Surrogate-model predictions

[ML-estimated r2SCAN+rVV10] cubic ZrC(100)/hexagonal LaBr3(11-20) interface (remark: this method failed a lab check: work of separation): work of separation = 0.46 J/m²
[ML-estimated r2SCAN+rVV10] orthorhombic CuTe(001)/cubic YNiBi(100) interface (remark: this method failed a lab check: work of separation): work of separation = 0.94 J/m²
[ML-estimated r2SCAN+rVV10] α-Ta(100)/C-type Lu2O3(100) interface (remark: this method failed a lab check: work of separation): work of separation = 1.57 J/m²
[ML-estimated r2SCAN+rVV10] pyrochlore Bi2Ru2O7(110)/tetragonal LiOH(001) interface (remark: this method failed a lab check: work of separation): work of separation = 0.57 J/m²
[ML-estimated r2SCAN+rVV10] cubic Ir(110)/fcc Co(111) interface: work of separation = 5.05 J/m²
[ML-estimated r2SCAN+rVV10] Fm-3m Cu(111) on P4/nmm Ba2OTe(001) (remark: this method failed a lab check: work of separation): work of separation = 0.77 J/m²
[ML-estimated r2SCAN+rVV10] MAX-phase Ti2AlN(0001)/monoclinic Pt3Si(10-1) interface: work of separation = 5.01 J/m²
[ML-estimated r2SCAN+rVV10] antifluorite Ir2P(110)/trigonal MgBr2(0001) interface (remark: this method failed a lab check: work of separation): work of separation = 0.28 J/m²
[ML-estimated r2SCAN+rVV10] cubic TiIr3(100)/B2 YAg(100) interface: work of separation = 4.6 J/m²
[ML-estimated r2SCAN+rVV10] Pm-3m Sc3InN(110) on Fm-3m LaMg3(111): work of separation = 2.1 J/m²
[ML-estimated r2SCAN+rVV10] Ti(0001) on YB6(111) (calcium hexaboride structure) (remark: this method has passed no lab check, and failed one on pairs that react): work of separation = 3.88 J/m²
[ML-estimated r2SCAN+rVV10] P63mc BeO(10-10) on Pna21 CdP2(100): work of separation = 0.46 J/m²